Surrogate-model predictions

formula; functional; remark; work of separation [J/m²]
ZnTe(110) with a Mo3B2(201) overlayer; estimated r2SCAN+rVV10; this method failed a lab check: work of separation; 1.6
Pr2O2Te(103) with a PrBr3(10-10) overlayer; estimated r2SCAN+rVV10; -; 0.4
Tm(0001) with a Nb6C5(11-1) overlayer; estimated r2SCAN+rVV10; -; 3.7
corundum-type In2O3(01−12)–Zn(0001) interface; estimated r2SCAN+rVV10; this method failed a lab check: a work of adhesion's change between two substrates; 1.2
P4/mmm CoPt(101) on P4/mmm CuAu(110); estimated r2SCAN+rVV10; -; 3
GaS(0001) with a NaBiO3(0001) overlayer; estimated r2SCAN+rVV10; -; 0.2
hexagonal C(0001) with an AlB2-type YSi2(10-11) overlayer; estimated r2SCAN+rVV10; -; 0.3
CaZrO3(010) with a ZnIn2Se4(001) overlayer; estimated r2SCAN+rVV10; -; 1.1
Fm-3m Rh(110) on R-3 TiNb3O6(10-11); estimated r2SCAN+rVV10; this method failed a lab check: work of separation; 1.8
I4/mmm Sr4P2O(001) on C2/m Ga2O3(100); estimated r2SCAN+rVV10; -; 0.9
TiW(100) [bcc (100)] with an Ir(100) overlayer; estimated r2SCAN+rVV10; -; 6.5
P-6m2 NbN(10-11) on Pnma CaSnO3(001); estimated r2SCAN+rVV10; this method failed a lab check: work of separation; 3.7
Pm-3m TaIr3(110) on Fd-3m ZnAl2O4(110); estimated r2SCAN+rVV10; this method failed a lab check: work of separation; 2.4
BaGeF6(11-20) with an YCu5(10-10) overlayer; estimated r2SCAN+rVV10; this method failed a lab check: work of separation; 0.7
Ir(111) with a HoTl(111) overlayer; estimated r2SCAN+rVV10; -; 3.8
NdGaO3(110) with a W2C(010) overlayer; estimated r2SCAN+rVV10; this method failed a lab check: work of separation; 2.6